crystal, space group, case, functional, result
LiBeP, P4/nmm, "(001) surface, from the bulk band edges", ML-r²SCAN, ionization potential 3.18 eV
Sc13In2, "P-1, No. 2", (100) facet, ML-GGA-PBEsol, work function 3.35 eV